Output of a DFT surrogate for real and hypothetical materials

Calculations on FeSrCs2O3 (space group P21/m) with ML-DFT (r2SCAN) yield a high-frequency dielectric constant ε_∞ (r2SCAN) of 3.80.